* Rh5FeSi4 (space group P4/mmm): ML-r²SCAN reflectance (λ = 550 nm) 48.0 %
* RbOBr (space group No. 59): ML-r2SCAN+rVV10 hole eff. mass (c direction) 11.0 mₑ